compound; symmetry; system; theory; remark; result
TiPd2Rh; Cmcm; -; ML-r2SCAN meta-GGA; -; plasma energy 3.81 eV
Hf2Cu contact on InP(110); -; -; ML-r2SCAN with HSE06 band edges; this method failed a lab check; barrier height Φ_Bn 0.27 eV
yttrium magnesium zinc selenide (Y2MgZnSe5); Cmc21, No. 36; Zn monovacancy; ML-DD-RSH-CAM; further charges may be stable; (0/-) CTL above the VBM 0.63 eV
non-crystalline Y2O3-Sc2O3-SiO2 (molar ratio 39.2:27.5:33.3); -; -; an ML model of a learned potential; -; density 4.27 g cm⁻³